Predictions of a model fitted to DFT for real and hypothetical materials (not calculations)

crystal; symmetry; functional; imaginary part of the interband dielectric function at 1.25 eV
Ni₃RuGe₂; Pmc2₁, #26; ML-DFT (r2SCAN); 34.6
Ca₄Pd₇Sn₆; Im3̄m, #229; ML-DFT (r2SCAN); 27.0
VLa₆; P6₃/mmc, #194; ML-DFT (r2SCAN); 45.3
Sc₃ZrAl₄; Pmma, #51; ML-DFT (r2SCAN); 28.9
V2WTi6; P6/mmm; ML-DFT (r2SCAN); 35.6
SrMg₄ScMnNi₃; P6₃mc, #186; ML-DFT (r2SCAN); 25.6
Y₂RuGe; Amm2, #38; ML-DFT (r2SCAN); 34.0
RuCoIrGa; F4̄3m, #216; ML-DFT (r2SCAN); 22.4
Si4AgGe9Pt8; P3m1; ML-DFT (r2SCAN); 25.4
LaFe2Co6Sb2Rh6; Pm; ML-DFT (r2SCAN); 37.8
Sc₆ZnInNi₂Sn₂; Pmmn, #59; ML-DFT (r2SCAN); 23.7
YZr₂ScRe₄Ni; P6₃mc, #186; ML-DFT (r2SCAN); 41.7
Sc₁₇In₃Ag₉Se₃₄S₂; I4/mmm, #139; ML-r²SCAN+rVV10; 1.93
Rh₈GeCu₂; C2/m, #12; ML-DFT (r2SCAN); 67
Ba2In2Ag7Pd2Au7; P-4m2; ML-DFT (r2SCAN); 25.2
Sc₄NbZn₅; P4/mmm, #123; ML-DFT (r2SCAN); 18.4